Estimates for ideal, clean interfaces

| formula | method | remark | ideal work of separation [J/m²] |
|---|---|---|---|
| ZrRh3(110)/NbIr(110) stack | ML-predicted r²SCAN+rVV10 | - | 5.28 |
| V2AlC(0001)/NiAs(10-10) stack | ML-predicted r²SCAN+rVV10 | - | 3.68 |
| P21 Te2O5(10-1) on R-3m KTbS2(0001) | ML-predicted r²SCAN+rVV10 | - | 0.47 |
| Immm Nb3B4(001) on Pnma ZrPtGe(001) | ML-predicted r²SCAN+rVV10 | - | 3.96 |
| KPrO2(10-14)/CaMnO3(010) stack | ML-predicted r²SCAN+rVV10 | - | 2.27 |
| GdScO3(100)/Cu3NbS4(110) stack | ML-predicted r²SCAN+rVV10 | - | 1.18 |
| LiBr(100)/Bi2GeO5(110) stack | ML-predicted r²SCAN+rVV10 | - | 0.32 |
| Pm-3m TbMg(110) on C2/m Pt3Si(110) | ML-predicted r²SCAN+rVV10 | - | 3.75 |
| In(101)/AlPO4(0001) stack | ML-predicted r²SCAN+rVV10 | this method failed a lab check: work of separation | 0.95 |
| Bi2Ru2O7(110)/BaSnF6(01-12) stack | ML-predicted r²SCAN+rVV10 | this method failed a lab check: work of separation | 0.96 |
| HfN(100)/TiPtSn(110) stack | ML-predicted r²SCAN+rVV10 | this method failed a lab check: work of separation | 2.38 |
| MgCu2(111)/KSnAs(10-10) stack | ML-predicted r²SCAN+rVV10 | this method failed a lab check: work of separation | 1.34 |
| Ti3O(10-10)/HfH2(112) stack | ML-predicted r²SCAN+rVV10 | - | 2.98 |
| NdZn(111)/Zr3AlN(010) stack | ML-predicted r²SCAN+rVV10 | - | 3.02 |
| Fe2B(001)/Sc2O3(100) stack | ML-predicted r²SCAN+rVV10 | this method failed a lab check: work of separation | 1.37 |
| Pd3Te2(010)/Al(110) stack | ML-predicted r²SCAN+rVV10 | - | 2.74 |